Machine-learning estimates, not calculations

According to surrogate HSE06, Ge on Zr's site next to In on Zr's site in monoclinic ZrO2 (P21/c) has a pairing energy (EF at the CBM, > 0 is attractive) of -0.18 eV. According to ML-predicted HSE06, silver at the hafnium position next to carbon at the oxygen position in monoclinic hafnium oxide has a pairing energy (EF at the CBM, > 0 is attractive) of -1.33 eV. According to ML-HSE06, silicon at the hafnium position next to beryllium at an interstitial site in ordered Hf0.5Zr0.5O2 (No. 7) (alloy with ordered site occupancy) has a pairing energy (Si_Hf[0] + Be_i[0] -> (Si_Hf-Be_i)[0], > 0 is attractive) of 1.66 eV. At the ML-estimated HSE06 level, antimony at the carbon position next to titanium at the silicon position in 4H-silicon carbide (No. 186) shows a pairing energy (Sb_C[+] + Ti_Si[0] -> (Sb_C-Ti_Si)[+], > 0 is attractive) of 0.57 eV. At the estimated HSE06 level, barium at the aluminum position next to fluorine at the oxygen position in alpha-alumina (No. 167) shows a pairing energy (Ba_Al[−] + F_O[+] -> (Ba_Al-F_O)[0], > 0 is attractive) of 1.22 eV. At the surrogate HSE06 level, a fluorine substitutional next to an antimony substitutional in germanium (Ge) shows a pairing energy (F_Ge[−] + Sb_Ge[+] -> (F_Ge-Sb_Ge)[0], > 0 is attractive) of 1.25 eV. At the surrogate HSE06 level, calcium at the gallium position next to nickel at an interstitial site in gallium nitride (GaN) shows a pairing energy (Ca_Ga[−] + Ni_i[2+] -> (Ca_Ga-Ni_i)[+], > 0 is attractive) of 1.54 eV. According to estimated HSE06, Zn on Ga's site next to interstitial Na in β-Ga2O3 (C2/m) has a pairing energy (Zn_Ga[−] + Na_i[+] -> (Zn_Ga-Na_i)[0], > 0 is attractive) of 0.72 eV. According to estimated HSE06, iron at the titanium position next to sodium at the strontium position in tetragonal strontium titanate (No. 140) has a pairing energy (Fe_Ti[+] + Na_Sr[−] -> (Fe_Ti-Na_Sr)[0], > 0 is attractive) of 0.04 eV. According to surrogate r2SCAN, interstitial sulfur (S_i) diffusion in rhombohedral yttrium oxyfluoride (No. 166) (q=-2) has a migration barrier of 1.57 eV. According to ML-HSE06, Ag on B's site next to P on N's site in h-BN (P63/mmc) (remark: shallow levels aren't counted) has an ε(−/2−) − Ev of 4.13 eV. According to ML-predicted HSE06, Mg on Si's site next to Se on O's site in alpha-quartz SiO2 (P3221) (remark: shallow levels aren't counted) has an ε(2+/+) − Ev of 1.87 eV. According to surrogate HSE06, iron at an interstitial site next to oxygen at an interstitial site in zincblende Si0.5Ge0.5 (alloy with ordered site occupancy) has a pairing energy (Fe_i[0] + O_i[0] -> (Fe_i-O_i)[0], > 0 is attractive) of 0.39 eV. At the ML-predicted HSE06 level, Co on Si's site next to interstitial Li in diamond cubic Si (Fd-3m) (remark: shallow levels aren't counted) shows an ε(+/0) − Ev of 0.36 eV. At the ML-predicted HSE06 level, hydrogen at an interstitial site next to potassium at an interstitial site in aluminum nitride (AlN) (remark: shallow levels aren't counted) shows an ε(2+/0) − Ev of 2.65 eV. At the ML-predicted HSE06 level, hafnium at the indium position next to manganese at the indium position in c-indium oxide shows a pairing energy (Hf_In[+] + Mn_In[0] -> (Hf_In-Mn_In)[+], > 0 is attractive) of 0.12 eV. At the estimated HSE06 level, a vacancy of Hf next to a vacancy of Hf in HfSiO4 (I41/amd) shows a pairing energy (neutral pair from neutral constituents, > 0 is attractive) of 1.8 eV. At the ML-predicted HSE06 level, boron at the titanium position next to iron at an interstitial site in rutile titanium dioxide (No. 136) shows a pairing energy (B_Ti[0] + Fe_i[3+] -> (B_Ti-Fe_i)[3+], > 0 is attractive) of 1.2 eV. According to ML-HSE06, zinc at the scandium position next to zirconium at the scandium position in C-type scandium oxide has a pairing energy (Zn_Sc[−] + Zr_Sc[+] -> (Zn_Sc-Zr_Sc)[0], > 0 is attractive) of 0.44 eV.